Machine-learning estimates, not calculations

ML-predicted r²SCAN+rVV10 run on cubic LaSb(100) on a cubic SrS(100) substrate (remark: this method failed a lab check: work of separation) finished: interface separation energy = 0.39 J/m2
ML-predicted r²SCAN+rVV10 run on hexagonal Ni3N(0001) on a tetragonal Zr5Te4(110) substrate finished: interface separation energy = 2.25 J/m2
ML-predicted r²SCAN+rVV10 run on Pm-3m TmMg(110) on Pnma MoO3(100) (remark: this method failed a lab check: work of separation) finished: interface separation energy = 4.59 J/m2
ML-predicted r²SCAN+rVV10 run on cubic LaNi2(110) on a tetragonal Ba3SiO5(112) substrate (remark: this method failed a lab check: work of separation) finished: interface separation energy = 1.5 J/m2
ML-predicted r²SCAN+rVV10 run on monoclinic CoGe(100) on a trigonal Er2O2Se(0001) substrate (remark: this method failed a lab check: work of separation) finished: interface separation energy = 1.15 J/m2
ML-predicted r²SCAN+rVV10 run on cubic CoAl(110) on a L12 NbRh3(100) substrate finished: interface separation energy = 4.7 J/m2
ML-predicted r²SCAN+rVV10 run on cementite-type Cr3C(011) on a monoclinic Sr2B2O5(001) substrate (remark: this method failed a lab check: work of separation) finished: interface separation energy = 1.97 J/m2
ML-predicted r²SCAN+rVV10 run on hexagonal HfB2(11-20) on a tetragonal Ba4As2O(001) substrate (remark: this method failed a lab check: work of separation) finished: interface separation energy = 1.41 J/m2
ML-predicted r²SCAN+rVV10 run on hexagonal Nb4AlC3(0001) on a tetragonal CuAlS2(101) substrate (remark: this method failed a lab check: work of separation) finished: interface separation energy = 2.29 J/m2
ML-predicted r²SCAN+rVV10 run on cubic BP(110) on an orthorhombic Ca2Ge(100) substrate finished: interface separation energy = 1.11 J/m2
ML-predicted r²SCAN+rVV10 run on fluorite-type NiSi2(111) on a layered antiperovskite Na4OI2(001) substrate (remark: this method failed a lab check: work of separation) finished: interface separation energy = 0.33 J/m2
ML-predicted r²SCAN+rVV10 run on cubic ZrMo2(100) on a rhombohedral BaSnF6(10-10) substrate (remark: this method failed a lab check: work of separation) finished: interface separation energy = 2.13 J/m2
ML-predicted r²SCAN+rVV10 run on tetragonal Mn3Ga(001) on a hexagonal MoC(10-10) substrate finished: interface separation energy = 4.6 J/m2
ML-predicted r²SCAN+rVV10 run on Li(110) on N-ended Ta2N(11−21) (ε-Fe2N structure) (remark: this method has passed no lab check, and failed one on pairs that react) finished: work of interfacial separation per unit area = 2.07 J/m2
ML-predicted r²SCAN+rVV10 run on cubic CoSi2(110) on an orthorhombic ZrGe2(001) substrate finished: interface separation energy = 2.52 J/m2
ML-predicted r²SCAN+rVV10 run on I4/mmm Mn2Au(110) on P42/mnm MgF2(101) (remark: this method failed a lab check: work of separation) finished: interface separation energy = 0.53 J/m2
ML-predicted r²SCAN+rVV10 run on cubic TbHg(111) on an orthorhombic BaAu2P4(001) substrate (remark: this method failed a lab check: work of separation) finished: interface separation energy = 2.39 J/m2
ML-predicted r²SCAN+rVV10 run on rhombohedral PdCoO2(01-15) on a hexagonal Be(0001) substrate finished: interface separation energy = 3.48 J/m2
ML-predicted r²SCAN+rVV10 run on Tl(0001)/TaN-terminated TaN(0001) (ε-TaN structure) (remark: this method has passed no lab check, and failed one on pairs that react) finished: work of interfacial separation per unit area = 1.16 J/m2
ML-predicted r²SCAN+rVV10 run on cubic Ca(100) on a tetragonal SrO2(001) substrate (remark: this method failed a lab check: work of separation) finished: interface separation energy = 5.99 J/m2
ML-predicted r²SCAN+rVV10 run on NaTl-type LiGa(111) on a cubic TiC(100) substrate finished: interface separation energy = 1.59 J/m2
ML-predicted r²SCAN+rVV10 run on rhombohedral SrSn2As2(0001) on a fcc Rh(111) substrate finished: interface separation energy = 2.18 J/m2
ML-predicted r²SCAN+rVV10 run on Fm-3m Co(110) on Fm-3m LaMg3(110) finished: interface separation energy = 2.97 J/m2
ML-predicted r²SCAN+rVV10 run on L12 CuAu3(100) on a trigonal CaMg2Sb2(0001) substrate (remark: this method failed a lab check: work of separation) finished: interface separation energy = 1.68 J/m2